Crystal  Symmetry  System  Method  Surface energy σ [J m-2]
monoclinic NdBO₃  No. 15  (511̄) face  ML-r²SCAN  0.88